Neural-network predictions for possibly hypothetical materials

When CaAg/β-Ga<sub>2</sub>O<sub>3</sub>(100) is calculated with ML-r2SCAN with HSE06 band edges (remark: this method failed a lab check), the barrier height Φ<sub>Bn</sub> is 0.1 eV.
When F6 Rb2 Re1 (space group #9) is calculated with ML-r2SCAN (remark: without LO-TO splitting), the top zone-centre optical mode is 630 cm^-1.
When amorphous Si95Mg5 oxynitride with 20% N is calculated with ML-r2SCAN with HSE06's shift (remark: a learned potential made the glass; this method failed a lab check), the predicted Tauc bandgap E<sub>g</sub> is 5.8 eV.
When amorphous magnesium-tellurium-selenium-sulfur (21 at.% Mg, 34 at.% Te, 21 at.% Se and 24 at.% S) is calculated with ML-r2SCAN with HSE06's shift (remark: a learned potential made the glass; this method failed a lab check), the predicted Tauc bandgap E<sub>g</sub> is 1.1 eV.